Surrogate-model predictions

ML-predicted r2SCAN+rVV10 gives Cmc21 WP2(010) on P-6m2 WC(11-20) an ideal work of separation (W$_{sep}$) of 3.24 J/m2. ML-predicted r2SCAN+rVV10 gives YSi(010) on Cu(110) an ideal work of separation (W$_{sep}$) of 2.47 J/m2. ML-predicted r2SCAN+rVV10 predicts that ZrTe$_5$(010) on Co$_2$FeAl(111) has an ideal work of separation (W$_{sep}$) of 1.8 J/m2. ML-predicted r2SCAN+rVV10 predicts that Fe$_4$N(111) on Ta(110) has an ideal work of separation (W$_{sep}$) of 4.84 J/m2. ML-predicted r2SCAN+rVV10 gives Fddd TiGe2(001) on F-43m InP(100) (remark: this method failed a lab check: work of separation) an ideal work of separation (W$_{sep}$) of 1.85 J/m2. ML-predicted r2SCAN+rVV10 predicts that Pm-3m SrTiO3(110) on P-3m1 La2O2S(01-11) has an ideal work of separation (W$_{sep}$) of 0.83 J/m2. ML-predicted r2SCAN+rVV10 gives the WO$_3$(001) (monoclinic tungsten trioxide structure)–Cu(001) interface (remark: this method failed a lab check: a work of adhesion's change between two substrates) a separation work of 0.88 J/m2. ML-predicted r2SCAN+rVV10 predicts that Ca(111) on Ba$_2$ZnAs$_2$(110) (remark: this method failed a lab check: work of separation) has an ideal work of separation (W$_{sep}$) of 0.69 J/m2. ML-predicted r2SCAN+rVV10 predicts that the rhombohedral BaSnF6(01-12)/monoclinic MgWO4(110) interface has an ideal work of separation (W$_{sep}$) of 1.33 J/m2. ML-predicted r2SCAN+rVV10 gives LaRu$_2$(100) on NbSb$_2$(20$\bar{1}$) an ideal work of separation (W$_{sep}$) of 2.56 J/m2. ML-predicted r2SCAN+rVV10 gives Pnma ZrGe(001) on I4/m Ti5Te4(100) an ideal work of separation (W$_{sep}$) of 1.05 J/m2. ML-predicted r2SCAN+rVV10 gives WC(11$\bar{2}$0) on GaAs(110) (remark: this method failed a lab check: work of separation) an ideal work of separation (W$_{sep}$) of 2.05 J/m2.